Machine-learning estimates, not calculations

Formula; Symmetry; Case; Theory; Remark; Result
3C-gallium monophosphide; -; aluminum-lanthanum pair (AlGa–LaGa); ML-predicted HSE06 hybrid DFT; -; pairing energy for neutral pair from neutral constituents (positive means attraction) 0.06 eV
MoS2; P63/mmc; In migration by the interstitial mechanism, bulk 2H, charge +3; ML-predicted r2SCAN meta-GGA; -; migration barrier 1.33 eV
zinc blende ZnS; #216; silicon–vacancy pair moving on the zinc sublattice, charge state 0; ML-estimated r2SCAN meta-GGA; -; migration barrier 2.06 eV
wurtzite aluminium nitride; #186; interstitial titanium (Ti_{i}) diffusion, charge state +1; ML-predicted r2SCAN meta-GGA; -; migration barrier 1.84 eV
4H-carborundum; -; titanium-sodium pair (Ti_{Si}–Na_{i}); surrogate HSE06 hybrid DFT; shallow levels aren't counted; ε(1+/0) − Ev 2.44 eV
quartz (silicon(IV) oxide); #154; rhenium-beryllium pair (Re_{Si}–Be_{i}); estimated HSE06 hybrid DFT; -; pairing energy for neutral pair from neutral constituents (positive means attraction) 1.23 eV
rhombohedral yttrium oxide fluoride; #166; interstitial tungsten (W_{i}) diffusion, charge state 0; ML-estimated r2SCAN meta-GGA; -; migration barrier 1.71 eV
c-elemental silicon; -; hydrogen-zinc pair (HSi–ZnSi); ML-estimated HSE06 hybrid DFT; shallow levels aren't counted; ε(0/1-) − Ev 0.21 eV
rhombohedral perovskite lanthanum aluminium oxide; -; lithium-vacancy pair (LiAl–VO); surrogate HSE06 hybrid DFT; -; pairing energy for Li_{Al}[1+] + V_{O}[2+] → (Li_{Al}–V_{O})[3+] (positive means attraction) 0.59 eV
2H-tungsten(IV) selenide; -; carbon-lanthanum pair (CSe–LaW); estimated HSE06 hybrid DFT; -; pairing energy for neutral pair from neutral constituents (positive means attraction) 1.13 eV
β-Si3N4; P63/m; interstitial Cr next to interstitial H; surrogate HSE06 hybrid DFT; -; pairing energy for neutral pair from neutral constituents (positive means attraction) 2.7 eV
BAs; F-43m; La migration by the interstitial mechanism, zinc-blende, charge +1; surrogate HSE06 hybrid DFT; -; migration barrier 2.21 eV